crystal  space group  case  theory  remark  result
rhombohedral Li2Si3S  No. 160  -  ML-r²SCAN  -  ΔEf -0.59 eV per atom
tetragonal Ga2HgS4  No. 82  S_Ga center, under the most favorable growth conditions for the defect  ML-r²SCAN with HSE06 band edges  further charges may be stable  formation energy (EF = Eg/2) 2.37 eV
KLa(CO3)2  C2/c  -  ML-r²SCAN  -  electron band mass 3.9 m_0
Pm-3m BaMoO3(110) on Pnma MoO3(100)  -  -  ML-r²SCAN+rVV10 with HSE06 band edges  this method failed a lab check  n-SBH 0.21 eV
triclinic C8I8FNO6  No. 2  -  ML-r²SCAN+rVV10  -  mh* 2.82 m_0
trigonal Cu8Y15La5  No. 156  -  ML-r²SCAN  -  ΔEf -0.08 eV per atom
hexagonal Mg (0001)/cubic ScN (100) interface  -  -  ML-r²SCAN+rVV10 with HSE06 band edges  this method failed a lab check  n-SBH -0.07 eV
Ge/Si0.28125Ge0.65625Sn0.0625, (110) orientation, at the in-plane lattice constant of Ge  -  -  ML-HSE06+SOC  this method failed a lab check  barrier height for electrons going from Ge to Si0.28125Ge0.65625Sn0.0625 0.00 eV
orthorhombic NiRuCaSb2  No. 44  -  ML-r²SCAN  -  plasma frequency 3.40 eV
RbYTiO4  Pbcm  (010) surface, from the bulk band edges  ML-r²SCAN  -  ionization potential (IP) 3.84 eV
glassy Si0.88Y0.12O1.203N0.491  -  -  ML-r²SCAN  a learned potential made the glass  formation energy -2.38 eV per atom
tetragonal MoTiMgO6  No. 102  -  ML-r²SCAN  -  static dielectric constant κ 81
orthorhombic TlRbSbF5  No. 63  -  ML-r²SCAN  -  electron band mass 0.98 m_0
tetragonal CuNaK4O2S  No. 123  -  ML-r²SCAN+rVV10  -  electron band mass 0.83 m_0
amorphous Sb67Al33 oxynitride with 37% N  -  -  ML-r²SCAN  a learned potential made the glass  formation energy -1.49 eV per atom
trigonal Rh2CuZr4Mg4Sr  No. 164  -  ML-r²SCAN  -  elastic shear modulus 33.6 GPa